Predictions of a model fitted to DFT for materials that may not exist.

With ML-r2SCAN, we obtain for crystalline OsC on amorphous Al2O3 (remark: a learned potential made the glass) an unrelaxed W_sep of 1.28 J m⁻².
Calculations on crystalline Nb3Pt on amorphous HfO2 with ML-r2SCAN (remark: a learned potential made the glass) yield an unrelaxed W_sep of 3.28 J m⁻².
Calculations on the crystalline TaYN₂–HfO₂ interface, with 2 O/nm² at the interface with ML-r2SCAN (remark: a learned potential made the glass) yield an unrelaxed W_sep of 3.56 J m⁻².
Calculations on the Bi₃Ta–ZrO₂ interface with ML-r2SCAN (remark: a learned potential made the glass) yield an unrelaxed W_sep of 0.28 J m⁻².